Machine-learning estimates, not calculations

* 4H-SiC (space group P63mc), Si on C's site next to interstitial Mn: ML-predicted DFT-HSE06 binding energy (positive if they attract) (Fermi level at mid-gap) 0.82 eV
* baddeleyite-type hafnium oxide, As–N defect pair (As_Hf–N_O): ML-DFT-HSE06 (remark: shallow levels aren't counted) transition level above valence band (0/-2) 3.83 eV